Estimated by a model fitted to DFT

estimated r²SCAN+rVV10 predicts that Pm-3m CoGa(111) with a Pnma ZrGe(001) overlayer has a work of interfacial separation of 4 J m⁻².

estimated r²SCAN+rVV10 gives Pm-3m TbZn(111) with a Fm-3m TaN(100) overlayer a work of interfacial separation of 2.4 J m⁻².

estimated r²SCAN+rVV10 predicts that P4/mmm FeNi(100) with a Pm-3m CoGa(110) overlayer has a work of interfacial separation of 3.7 J m⁻².

estimated r²SCAN+rVV10 gives P42/nmc HfO2(100) with a P6422 TaSi2(10-11) overlayer (remark: this method failed a lab check: work of separation) a work of interfacial separation of 1.5 J m⁻².

estimated r²SCAN+rVV10 gives I41/amd Sn(110) with a Pm-3m LaPd3(100) overlayer a work of interfacial separation of 2.9 J m⁻².

estimated r²SCAN+rVV10 gives the TiB(210) (FeB type)–Pb(001) interface (remark: this method has passed no lab check, and failed one on pairs that react) a work of separation (WoS) of 1.8 J m⁻².

estimated r²SCAN+rVV10 predicts that R3m Ga3PO7(11-20) with an I4/mmm Ca4As2O(001) overlayer has a work of interfacial separation of 2.6 J m⁻².

estimated r²SCAN+rVV10 gives Cmc21 Y3GaO6(110) with a R-3m Ca2PI(0001) overlayer a work of interfacial separation of 0.3 J m⁻².

estimated r²SCAN+rVV10 predicts that Pa-3 PdAs2(110) with a Pm-3m LiTl(110) overlayer has a work of interfacial separation of 1.4 J m⁻².

estimated r²SCAN+rVV10 gives Fm-3m Cu(110) on P4/mmm TaRu(101) a work of interfacial separation of 3.9 J m⁻².

estimated r²SCAN+rVV10 predicts that the V-terminated V3Si(111) (A15 type)–Re(0001) interface (remark: this method has passed no lab check, and failed one on pairs that react) has a work of separation (WoS) of 5.2 J m⁻².

estimated r²SCAN+rVV10 predicts that the Ta2Si(101) (CuAl2 type)–Pt(111) interface (remark: this method has passed no lab check, and failed one on pairs that react) has a work of separation (WoS) of 5.2 J m⁻².